formula, space group, functional, remark, result
(010) monoclinic HfTiS2O10 surface, "Cc, no. 9", ML-r2SCAN+U+rVV10, -, E_vac − E_VBM 8.47 eV
tantalum trialuminide deposited on indium arsenide (001), -, ML-r2SCAN, -, interfacial energy σ 1.12 J/m2
monoclinic Ta8Nb2AlW7, "Pc, no. 7", ML-PBEsol, -, predicted Eg 0.00 eV
calcium cyanamide (01-12)/sodium antimonide (0001) junction, -, ML-r2SCAN+rVV10 with HSE06 band edges, -, barrier height for holes going from CaCN2 to Na3Sb -2.36 eV
tetragonal Hg4ZnIn2Te8, "I-4m2, no. 119", ML-r2SCAN+rVV10, -, "isotropic average of the lattice thermal conductivity tensor at 300 K without isotopic disorder (phonon Boltzmann equation, r2SCAN meta-GGA) 0.67 W/(m K)"
interface between cobalt aluminide (110) and lanthanum scandate (100), -, ML-r2SCAN+rVV10, this method failed a lab check, interfacial cleavage energy 1.54 J/m2
hexagonal W6IrIn2, "P-62m, no. 189", ML-r2SCAN, -, Drude plasma energy ħΩ_p 3.57 eV
"melt-quenched amorphous Ti–Zr–Pt (42 at.% Ti, 36 at.% Zr and 22 at.% Pt)", -, ML-r2SCAN, a learned potential made the glass; the modulus is about 15% above a fully relaxed glass's, Young's modulus 89 GPa
La2BiO2(101) on top of germanium(111), -, ML-r2SCAN+rVV10, this method failed a lab check, work of separation (WoS) 1.32 J/m2
rhombohedral Zn3WO6, "R3, no. 146", ML-HSE06, -, static εr 27.9
rhombohedral Ca3La3Pt4, "R-3, no. 148", ML-r2SCAN+rVV10, -, shear modulus G 18.4 GPa
(010) monoclinic Mo5O14F2 surface, "Cm, no. 8", ML-r2SCAN+rVV10, -, E_vac − E_VBM 8.53 eV